Estimated by a model fitted to DFT

Within surrogate r2SCAN+rVV10, Fm-3m Au(111) on P42/nmc HfO2(100) (remark: this method failed a lab check: work of separation) is found to have an interface separation energy of 0.95 J m⁻².
Within surrogate r2SCAN+rVV10, a ZrSi (001)/MoSe2 (0001) junction (remark: this method failed a lab check: work of separation) is found to have an interface separation energy of 0.69 J m⁻².
Within surrogate r2SCAN+rVV10, a tetragonal MoO2 (101)/rhombohedral MoS2 (0001) junction (remark: this method failed a lab check: work of separation) is found to have an interface separation energy of 0.66 J m⁻².
a hexagonal NbN (10-10)/cubic C (111) junction was studied in surrogate r2SCAN+rVV10 (remark: this method failed a lab check: work of separation), where its interface separation energy equals 3.63 J m⁻².
a ZrRu (100)/Y5Ge3 (10-10) junction was studied in surrogate r2SCAN+rVV10, where its interface separation energy equals 3.71 J m⁻².
a tetragonal MoO2 (001)/TiSe (10-10) junction was studied in surrogate r2SCAN+rVV10, where its interface separation energy equals 1.75 J m⁻².
Within surrogate r2SCAN+rVV10, a Nb5N6 (10-10)/CuAu (001) junction is found to have an interface separation energy of 3.13 J m⁻².
a Sb2Se3 (101)/orthorhombic BaTiO3 (010) junction was studied in surrogate r2SCAN+rVV10, where its interface separation energy equals 0.52 J m⁻².
a Pt2B (10-10)/ZnAl2O4 (111) junction was studied in surrogate r2SCAN+rVV10 (remark: this method failed a lab check: work of separation), where its interface separation energy equals 3.16 J m⁻².
a NbSe2 (0001)/ErMg (111) junction was studied in surrogate r2SCAN+rVV10, where its interface separation energy equals 2.78 J m⁻².
Within surrogate r2SCAN+rVV10, the rock salt-type LiF (001)/Mg (0001) interface (remark: this method failed a lab check: a work of adhesion's change between two substrates) is found to have a work of interfacial separation per unit area of 0.22 J m⁻².
Within surrogate r2SCAN+rVV10, a Pd (111)/Ca (110) junction is found to have an interface separation energy of 3.27 J m⁻².
Within surrogate r2SCAN+rVV10, P63/mmc Tc(0001) on Pm-3n Mo3Ga(110) is found to have an interface separation energy of 5.18 J m⁻².
a TbTe (100)/cubic SrZrO3 (100) junction was studied in surrogate r2SCAN+rVV10 (remark: this method failed a lab check: work of separation), where its interface separation energy equals 1.2 J m⁻².
Within surrogate r2SCAN+rVV10, Pa-3 PdAs2(111) on P6/mmm LaCu2(0001) is found to have an interface separation energy of 3.12 J m⁻².
a CoSn (0001)/GaSb (100) junction was studied in surrogate r2SCAN+rVV10 (remark: this method failed a lab check: work of separation), where its interface separation energy equals 2.47 J m⁻².
a Bi2Ir2O7 (100)/MnSe (100) junction was studied in surrogate r2SCAN+rVV10 (remark: this method failed a lab check: work of separation), where its interface separation energy equals 1.18 J m⁻².
Within surrogate r2SCAN+rVV10, a Co2MnGa (100)/hexagonal Co (0001) junction is found to have an interface separation energy of 4.91 J m⁻².
Within surrogate r2SCAN+rVV10, a MgH2 (110)/SiC (110) [F-43m] junction is found to have an interface separation energy of 2.12 J m⁻².
Within surrogate r2SCAN+rVV10, Pm-3m ZrRh3(100) on I4/mmm TaNi2(112) is found to have an interface separation energy of 5.13 J m⁻².
Within surrogate r2SCAN+rVV10, a PdAs2 (100)/BaZrO3 (100) junction (remark: this method failed a lab check: work of separation) is found to have an interface separation energy of 0.84 J m⁻².
Within surrogate r2SCAN+rVV10, a hexagonal MoS2 (0001)/InP (111)A junction is found to have an interface separation energy of 0.31 J m⁻².
Within surrogate r2SCAN+rVV10, a HgIn (01-12)/SrIn2O4 (100) junction (remark: this method failed a lab check: work of separation) is found to have an interface separation energy of 1.47 J m⁻².
Within surrogate r2SCAN+rVV10, the Ta-terminated TaN (0001) (tungsten carbide type)/Ta (110) interface (remark: this method has passed no lab check, and failed one on pairs that react) is found to have a work of interfacial separation per unit area of 5.65 J m⁻².